# Output of a DFT surrogate for materials that may not exist

| Compound | Space group | Case | Functional | Remark | Result |
|---|---|---|---|---|---|
| TiS$_{2}$–1L ZrSe$_{2}$ interface | - | - | ML-r²SCAN+rVV10 | - | unrelaxed work of separation W$_{sep}$ 0.24 J m⁻² |
| Ca$_{2}$TaN$_{3}$ | No. 12 | Ca$_\text{i}$ center | ML-HSE | further charges may be stable | transition level ε(0/+1) measured from the VBM 1.56 eV |
| (20$\bar{1}$)-oriented La$_{2}$In$_{8}$Mo$_{3}$Pd$_{5}$ surface | No. 12 | - | ML-RPBE | - | RPBE E$_{ad}$(CO) -1.33 eV |
| non-crystalline Si$_{0.52}$Mg$_{0.48}$O$_{0.776}$N$_{0.496}$ | - | - | ML-r²SCAN | a learned potential made the glass | E$_{form}$ -2.16 eV atom⁻¹ |
| cubic Pt(111) on top of hexagonal YInO$_{3}$(11$\bar{2}$0) | - | - | ML-r²SCAN+rVV10 | this method failed a lab check | work of separation (WoS) 1.55 J m⁻² |
| junction between Ga$_{0.5625}$In$_{0.4375}$Sb and In$_{0.0625}$Ga$_{0.9375}$As$_{0.0625}$Sb$_{0.9375}$ on a (001) In$_{0.55}$Ga$_{0.45}$As substrate | - | - | ML-HSE06 with spin–orbit coupling | this method failed a lab check | ΔE$_{c}$ (In$_{0.0625}$Ga$_{0.9375}$As$_{0.0625}$Sb$_{0.9375}$ relative to In$_{0.4375}$Ga$_{0.5625}$Sb) 0.14 eV |
| bilayer BaI2 | - | - | ML-r²SCAN+rVV10 | this method failed a lab check | reversible work of separation per unit interface area 0.228 J m⁻² |
| a-SiO$_{2}$/a-HfO$_{2}$ interface with C–Gd oxide interlayer (cation ratio 50:50) | - | - | ML-r²SCAN | a learned potential made the glass; this method failed a lab check; the HfO2 is largely crystalline | threshold voltage shift -0.480 V |
| Zr13Nb6C18O2 | R-3m | - | ML-r²SCAN | - | bulk modulus 251 GPa |
| amorphous Sb18Te48S34 | - | - | ML-r²SCAN+rVV10 | a learned potential made the glass | E$_{form}$ 0.00 eV atom⁻¹ |
| non-crystalline 70SnO$_{2}$·16GeO$_{2}$·14ZnO | - | - | ML-r²SCAN+rVV10 | a learned potential made the glass | density (d) 6.16 g cm⁻³ |
| In$_{4}$GaN$_{5}$ | No. 82 | Ga$_\text{In}$ center | ML-HSE | further charges may be stable | transition level ε(0/+1) measured from the VBM 0.01 eV |
| AsCs₂LiS₄ | Fddd | Cs and S on each other's sites, charge: 0 | ML-r²SCAN | - | site-exchange energy for two neighboring atoms 3.57 eV |
| cubic Nb(110) contact on tetragonal WO$_{3}$(001) | - | - | ML-r²SCAN+rVV10 with HSE06 band edges | this method failed a lab check | φ$_{Bn}$ -0.98 eV |
| Cd₄TeSeS₂ | I4̄2m | substitutional In impurity at the Cd site (In_Cd) | ML-r²SCAN+rVV10 with HSE06 band edges | further charges may be stable | transition level ε(0/+1) measured from the VBM 1.59 eV |
| Sm2Zr2O7 | Fd-3m | - | ML-r²SCAN | without LO-TO splitting | ω$_{max}$(Γ) 768 cm-1 |
| As₂BK₂Rb | C2/c | - | ML-r²SCAN+rVV10 | without LO-TO splitting | ω$_{max}$(Γ) 1030 cm-1 |
| Sc$_{4}$PtSi$_{4}$ | No. 12 | - | ML-r²SCAN | - | room-temperature resistivity 47 micro-ohm cm |
| Rb$_{2}$ZnCr$_{4}$O$_{14}$·2H$_{2}$O | No. 2 | - | ML-r²SCAN | without LO-TO splitting | ω$_{max}$(Γ) 3597 cm-1 |
| La$_{2}$Co$_{12}$P$_{7}$ | No. 174 | - | ML-r²SCAN | - | free-carrier plasma frequency 1.46 eV |
| YNb$_{2}$O$_{5}$N | No. 1 | 300 K | ML-r²SCAN | - | phonon thermal conductivity of the isotopically pure crystal 3.8 W/mK |
| Fddd Ag2SeO4(001) on P-1 HfZrO4(110) [baddeleyite (110)] | - | - | ML-r²SCAN+rVV10 | this method failed a lab check | work of separation (WoS) 1.36 J m⁻² |
| MgNbN2 | Ama2 | - | ML-r²SCAN | - | formation energy -1.19 eV atom⁻¹ |
| Mg$_{2}$TiS$_{4}$ | No. 74 | - | ML-r²SCAN | - | high-frequency dielectric constant ε$_{∞}$ (r2SCAN) 7.36 |
| junction between Ga$_{0.0625}$In$_{0.9375}$P and GaSb$_{0.6875}$As$_{0.3125}$ on a (001) InP substrate | - | - | ML-HSE06 with spin–orbit coupling | this method failed a lab check | ΔE$_{c}$ (GaAs$_{0.3125}$Sb$_{0.6875}$ relative to In$_{0.9375}$Ga$_{0.0625}$P) 0.27 eV |
| tetragonal Bi$_{2}$OS$_{2}$(001)/rhombohedral BaSiF$_{6}$(10$\bar{1}$0) junction | - | - | ML-r²SCAN+rVV10 with HSE06 band edges | - | ΔE$_{v}$ (Bi$_{2}$OS$_{2}$ relative to BaSiF$_{6}$) 4.93 eV |
| CsCoMnCl$_{6}$ | No. 5 | - | ML-HSE | - | estimated electronic band gap 2.39 eV |
| cubic RbI(100)/tetragonal InGaAs$_{2}$(100) [zincblende (110)] junction | - | - | ML-r²SCAN+rVV10 with HSE06 band edges | - | ΔE$_{v}$ (RbI relative to InGaAs$_{2}$) -1.83 eV |
| Fe(110)/spinel-type ZnGa$_{2}$O$_{4}$(001) | - | - | ML-r²SCAN+rVV10 with HSE06 band edges | - | φ$_{Bn}$ 0.83 eV |
| Ni(111)/orthorhombic perovskite-type LaGaO$_{3}$(120) | - | - | ML-r²SCAN+rVV10 with HSE06 band edges | - | φ$_{Bn}$ 2.49 eV |
| a-Fe$_{67}$Zn$_{20}$B$_{13}$ | - | - | ML-r²SCAN | a learned potential made the glass | E$_{form}$ 0.09 eV atom⁻¹ |
| amorphous La57Lu24W15In4 oxide | - | - | ML-r²SCAN | a learned potential made the glass | low-frequency dielectric constant 21.0 |